Bear in mind that Be2Tl6Mo3RuO16 has an ML-estimated elastic stiffness constant C11 of 62 GPa.